ML estimates for materials that may not exist

According to ML-r2SCAN+rVV10 with HSE06 band edges, a film of Pb(001) on GaPO$_4$(01−12) has a φ$_{Bn}$ of 2.33 eV.